Estimates, from a fitted model

Columns: ML-estimated band gap energy [electron volts]; ML-estimated thermal conductivity k [W m⁻¹ K⁻¹]
CsCuIn₂Se₄ 1.4 0.78
K₃Nb₂Li₀.₀₂Cu₀.₉₈Se₁₂ 1.3 0.89
Pb₀.₇₃Ag₀.₂₇Se 0.28 0.498
Ag₅CsO₃ (No. 136) 1.7 0.86
GeIrSe 1.1 10.6
Na₅O₆Sc 3.5 2.52
IrLi₂Se₃ 0.8 1.98
H₄Li₂NiO₁₀Se₂ 4.2 1.93
MoNa₆O₁₆Pd₅Se 1.7 1.97
RbSm₀.₂Pr₀.₈SiS₄ 3.4 0.83
Ca2BaCuO4 1.9 2.37
KBiO3 2.4 3.14
O₇S₂Y₂ 6.4 4.41
Cd3As0.7P1.3 0.33 1.79
Co2ReO2 1.2 11.2
CdCl₄Hg₃S₂ 2.7 0.395
InAg₁.₇₅Sb₅.₁₇₅Al₀.₅₇₅Se₁₁ 1.1 0.52
Cs6Dy2MgPd9S16 1.4 0.95
Cs₁₉Zn₇H₁₉C₄Se₁₉N₄ (No. 63) 2.8 0.59
CdS₆Sr₂W 1.9 0.98
BaCo₂F₆ 4.4 1.99
Al₅Cd₂O₁₂P 5.4 2.92
ZrCr₀.₇₅AgRh₀.₂₅S₄ 1.0 0.91
BaK₂Se₂ 3.2 2.17